Values estimated by a neural network for real and hypothetical materials (not calculations).

[ML-r2SCAN+rVV10 with HSE06 band edges] TiN(001) on BaO(001) (rock salt structure): electron barrier = 0.32 eV
[an ML model of a dielectric-dependent hybrid + spin-orbit coupling] interface of NaSbO3 with BaxCa1−xZrO3 (x = 0.5) on a (001) SrTiO3 substrate (remark: this method failed a lab check): hole barrier from the first layer into the second = -0.52 eV